Surrogate-model predictions for real and hypothetical materials.

* SrSn3Se4 in Pm-3m, neutral Se vacancy, Se-rich: ML-DFT-r2SCAN E_form 2.65 eV
* LiSiC2 in I-4m2: ML-DFT-r2SCAN hole effective mass mh* 0.82 m₀
* In3Ru/a-Al2O3 stack, with 7 O/nm² at the interface: ML-DFT-r2SCAN (remark: a learned potential made the glass) unrelaxed interfacial separation energy per unit area 2.12 J/m2
* Bi(0001) on Pd2Si(11−21) (Fe2P structure): ML-r2SCAN+rVV10 (remark: this method failed a lab check) separation work 1.12 J/m2
* Mg2NbN3 in P42/mnm, (100) surface, from the bulk band edges: ML-DFT-r2SCAN VBM depth below vacuum 4.70 eV
* amorphous 67SiO2·18GeO2·15MgO: ML-DFT-r2SCAN (remark: a learned potential made the glass) static relative permittivity 5.04
* In4CoAuC2 in P-6m2: ML-DFT-r2SCAN ħω_p 4.21 eV
* InAs0.25P0.75/In0.9375Ga0.0625As0.625P0.375, (001) orientation, at the in-plane lattice constant of InP: ML-HSE06 + SOC (remark: this method failed a lab check) hole barrier from InAs0.25P0.75 into In0.9375Ga0.0625As0.625P0.375 -0.21 eV
* amorphous Sb57Al43 oxide: ML-DFT-r2SCAN (remark: a learned potential made the glass) predicted band gap (tail states included) 2.74 eV
* amorphous 75.6SiO2·16.3Ta2O5·8.1TiO2: an ML model of a learned potential dens. 3.59 g cm⁻³
* Cs4SeCl2 in C2: ML-r2SCAN+U+rVV10 hole effective mass mh* 6.5 m₀
* Al4Si3O12 in P21/c: ML-r2SCAN+rVV10 shear modulus μ 94 GPa
* RbAg3Te2 in P-1: ML-r2SCAN+rVV10 formation energy per atom -0.43 eV atom⁻¹
* InP0.9375Sb0.0625/CdS0.875Te0.125, (001) orientation, at the in-plane lattice constant of InP: ML-HSE06 + SOC (remark: this method failed a lab check) hole barrier from InP0.9375Sb0.0625 into CdS0.875Te0.125 0.62 eV
* bilayer SbFeSe3: ML-r2SCAN+rVV10 (remark: this method failed a lab check) work of adhesion (Wad) 0.322 J/m2
* a-Hf0.44Ba0.24Si0.19La0.13O0.812N0.588: ML-DFT-r2SCAN (remark: a learned potential made the glass) static relative permittivity 17.2
* Co host with Y solute at T = 450 K: ML-DFT-r2SCAN grain-boundary segregation free energy ΔG_seg -1.52 eV
* In0.5625Al0.4375As0.0625P0.9375/GaAs0.625Sb0.375, (001) orientation, at the in-plane lattice constant of InP: ML-HSE06 + SOC (remark: this method failed a lab check) hole barrier from In0.5625Al0.4375As0.0625P0.9375 into GaAs0.625Sb0.375 -0.86 eV
* In0.0625Ga0.9375As0.625P0.375/Al0.3125Ga0.6875As0.8125Sb0.1875, (110) orientation, at the in-plane lattice constant of Si0.78125Ge0.21875: ML-HSE06 + SOC (remark: this method failed a lab check) electron barrier from In0.0625Ga0.9375As0.625P0.375 into Al0.3125Ga0.6875As0.8125Sb0.1875 -0.13 eV
* BeCdSe2 in Cm, selenium on the cadmium site (Se_Cd): ML-r2SCAN+rVV10 with HSE06 band edges (remark: further charges may be stable) (0/1-) thermodynamic transition level above the valence band edge 1.70 eV
* Ba2Sc in Cmmm: ML-DFT-r2SCAN (remark: without LO-TO splitting) top zone-centre optical mode 173 cm^-1
* AgZrSe2 in P63mc: ML-r2SCAN+rVV10 formation energy per atom -0.96 eV atom⁻¹
* LaScO3/La0.5Bi0.5Al0.25Sc0.75O3, (001) orientation, at the in-plane lattice constant of NaTaO3: an ML model of a dielectric-dependent hybrid + SOC (remark: this method failed a lab check) electron barrier from LaScO3 into La0.5Bi0.5Al0.25Sc0.75O3 -1.78 eV
* BaAgO2 in Pnma, orthorhombic, samarium substituting for silver, in the growth limit that most favours this defect: ML-r2SCAN with HSE06 band edges (remark: further charges may be stable) midgap formation energy 1.99 eV
* C7H15CdS2O4 in P1: ML-r2SCAN+rVV10 hole effective mass mh* 8.3 m₀
* crystalline Pt3Nb/a-Al2O3 stack, with 4.5 O/nm² at the interface: ML-DFT-r2SCAN (remark: a learned potential made the glass; this method failed a lab check) effective gate work function φm,eff 5.57 eV
* RbCuCl3 in P21/c, at 300 K: ML-r2SCAN+rVV10 phonon thermal conductivity of the isotopically pure crystal 0.57 W/m·K
* RbNaTiF6 in P312: ML-DFT-r2SCAN hole effective mass mh* 33 m₀
* (110) PdCu surface in Pm-3m: ML-RPBE Cl adsorption energy (RPBE) -0.55 eV
* Be2ZnSe2S in Cmc21, lithium atom occupying a beryllium lattice site (Li_Be): ML-DFT-HSE06 (remark: further charges may be stable) (0/1-) thermodynamic transition level above the valence band edge 0.23 eV
* Mn3Ge in Pm-3n: ML-DFT-r2SCAN (remark: without LO-TO splitting) top zone-centre optical mode 274 cm^-1
* TiTc(110)/monoclinic BiVO4(110) stack, fit 3: ML-r2SCAN+rVV10 (remark: this method failed a lab check) ideal work of separation (W_sep) 2.23 J/m2